Output of a DFT surrogate for materials that may not exist (not first-principles results).

With ML-HSE, we obtain for C$_{14}$H$_{11}$I$_2$P$_3$O$_2$ (space group P$\bar{1}$) a predicted band gap of 3.80 eV.

Calculations on a (321)-oriented surface of Nb$_4$Hf$_3$ (space group I$\bar{4}$3d) with ML-r²SCAN yield a surface energy of 2.10 J/m².

With an ML model of a dielectric-dependent hybrid+SOC, we obtain for LaSc$_{0.5}$In$_{0.5}$O$_3$/Ba$_{0.5}$Pb$_{0.5}$Zr$_{0.75}$Ge$_{0.25}$O$_3$ grown on KTaO$_3$(001) (remark: this method failed a lab check) an electron barrier from the first layer into the second of -1.64 eV.

With ML-r²SCAN with HSE06's shift, we obtain for amorphous B47Y32Al21 oxynitride with 5% N (remark: a learned potential made the glass; this method failed a lab check) a predicted Tauc gap of 5.82 eV.

Calculations on glassy Te$_{44}$Se$_{37}$As$_{15}$Sb$_4$ with ML-HSE (remark: a learned potential made the glass) yield a predicted gap without tail states of 1.46 eV.

Calculations on HgMgS (Hg fraction 0.5)/GaPSb (Sb fraction 0.5) grown on ZnSe(001) with ML-HSE06+SOC (remark: this method failed a lab check) yield a hole barrier from the first layer into the second of -1.63 eV.

Calculations on β-Al$_{0.75}$In$_{0.5}$Ga$_{0.75}$O$_3$/β-(Al$_{0.75}$Ga$_{0.25}$)$_2$O$_3$ grown on β-Al$_{0.25}$In$_{0.5}$Ga$_{1.25}$O$_3$(001) with an ML model of a dielectric-dependent hybrid+SOC (remark: this method failed a lab check) yield a hole barrier from the first layer into the second of 0.31 eV.

Calculations on TiV$_5$Cu$_8$ (space group P$\bar{4}$m2) with ML-r²SCAN yield a shear modulus of 61 GPa.

With ML-r²SCAN+rVV10, we obtain for Fm-3m Ag(111) on R-3m LiPb(11-20) (remark: this method failed a lab check) a work of separation of 1.45 J/m².

With ML-r²SCAN0, we obtain for Cd$_3$Dy$_4$O$_9$ (space group R32) a formation energy of -2.84 eV per atom.

Calculations on amorphous Zr62Sr30Si8 oxynitride with 12% N with ML-r²SCAN (remark: a learned potential made the glass) yield a static dielectric constant of 18.3.

With ML-r²SCAN, we obtain for Zr4AsN2S (space group P-6m2) a formation energy of -1.68 eV per atom.